Surrogate-model predictions for known or invented materials (not calculations)

Compound & Method & γ_int [J m⁻²] \\
\hline
Y3Si5/InGaP2(110) Schottky junction & ML-DFT (r2SCAN) & -0.19 \\
ZrW2 on InGaAs2(001) & ML-DFT (r2SCAN) & 0.17 \\
ScAs/GaN(000-1) Schottky junction & ML-DFT (r2SCAN) & 1.10 \\
LaB6/AlN(10-10) Schottky junction & ML-DFT (r2SCAN) & 2.56 \\
YB12/InAlP2(110) Schottky junction & ML-DFT (r2SCAN) & 1.59 \\
TiB2/InAlAs2(001) Schottky junction & ML-DFT (r2SCAN) & 2.23 \\
TaV2/CdTe(110) Schottky junction & ML-DFT (r2SCAN) & 0.74 \\
NiB/SiGe(001) Schottky junction & ML-DFT (r2SCAN) & 0.65 \\
ScCu2Ga on 3C-SiC(001) & ML-DFT (r2SCAN) & 1.45 \\
ErPt3 on GaSb(110) & ML-DFT (r2SCAN) & 0.24 \\
TiZn3/AlGaSb2(001) Schottky junction & ML-DFT (r2SCAN) & 0.72 \\
HfRh/Ge(111) Schottky junction & ML-DFT (r2SCAN) & 0.22 \\
TiNi3/Ge(111) Schottky junction & ML-DFT (r2SCAN) & 0.91 \\
ZrCu5/BeTe(110) Schottky junction & ML-DFT (r2SCAN) & 0.60 \\
Zr2Si/SiGe(110) Schottky junction & ML-DFT (r2SCAN) & 0.78 \\
ZrGe/CdS(10-10) Schottky junction & ML-DFT (r2SCAN) & -0.32 \\
CoSn2/InAlP2(110) Schottky junction & ML-DFT (r2SCAN) & 0.72 \\
MgIr2 on AlGaN2(10-10) & ML-DFT (r2SCAN) & 1.61 \\
RhO2/Si(110) Schottky junction, with segregated Pd & ML-DFT (r2SCAN) & -6.08 \\
In/InAlAs2(110) Schottky junction & ML-DFT (r2SCAN) & 0.35 \\
ScB2/Ge(111) Schottky junction & ML-DFT (r2SCAN) & 1.08 \\
Pd3Sn on InAlAs2(110) & ML-DFT (r2SCAN) & 0.51 \\
VNi2 on In2AsP(001) & ML-DFT (r2SCAN) & 0.52 \\
TiCu/diamond(001) Schottky junction & ML-DFT (r2SCAN) & 2.46 \\
ScAs/In2AsP(001) Schottky junction & ML-DFT (r2SCAN) & 0.72 \\
ReO3/diamond(001) Schottky junction & ML-DFT (r2SCAN) & 1.64 \\
TiFe/GaP(001) Schottky junction & ML-DFT (r2SCAN) & 0.48 \\
TiB/ZnO(10-10) Schottky junction & ML-DFT (r2SCAN) & -0.92 \\
LaRh2/ZnSe(001) Schottky junction & ML-DFT (r2SCAN) & -0.63 \\
TiCr2 on AlAs(110) & ML-DFT (r2SCAN) & 0.74 \\
PdGa/AlN(000-1) Schottky junction & ML-DFT (r2SCAN) & 2.03 \\
NbRh/F-terminated diamond(001) Schottky junction & ML-DFT (r2SCAN) & -1.87 \\